Estimated by a model fitted to DFT

- cubic Sc2O3 [Ia-3], Al on Sc's site next to Ca on Sc's site: surrogate HSE06 binding energy for E_F pinned at the conduction band's bottom 0.09 eV
- α-quartz SiO2, nearest-neighbour configuration of a single Cd atom replacing Si and substitutional N on the O site: estimated HSE06 charge-neutral pair binding energy 2.77 eV
- HfZrO4 [Pc], complex of Ge on the Hf site and substitutional Ti on the Hf sublattice, an ordered alloy: surrogate HSE06 energy gain upon Ge_Hf(-2) + Ti_Hf(-2) → Ge_Hf–Ti_Hf(-4) -0.32 eV
- beta-Si3N4 [P63/m], Sn substituting for Si and substitutional In on the Si site on neighbouring sites: ML-estimated HSE06 charge-neutral pair binding energy -0.02 eV
- InP [F-43m], Al atom at an interstitial site carrying total charge +1, zinc-blende: surrogate r2SCAN migration enthalpy 1.2 eV
- m-ZrO2, Mn interstitial beside a W atom occupying a Zr site: surrogate HSE06 binding energy of the neutral pair 0.53 eV
- 3C-SiC [F-43m], nearest-neighbour configuration of Nb substituting for C and Cl occupying one C site: ML-HSE06 (remark: shallow levels aren't counted) transition level above valence band (+3/+2) 1.25 eV
- corundum (Al2O3), La_Al-K_i complex: estimated HSE06 binding energy evaluated at mid-gap 0.25 eV
- β-Ga2O3 [C2/m], Te_O-V_O pair: ML-HSE06 binding energy for Te_O(+4) + v_O(+2) → Te_O–v_O(+6) -1.37 eV
- wurtzite AlN [P63mc], nearest-neighbor pair of a lithium atom at an interstitial site and manganese in place of one aluminum atom: ML-estimated HSE06 neutral complex dissociation energy 4.21 eV
- bulk 2H-WS2, 1NN complex of a single Se atom replacing S with In on the W sublattice: estimated HSE06 (remark: shallow levels aren't counted) transition level below conduction band (-1/-2) 0.98 eV
- HfO2 [P21/c], migration of interstitial P, monoclinic, charge +3: estimated r2SCAN energy barrier for diffusion (excluding formation) 2.5 eV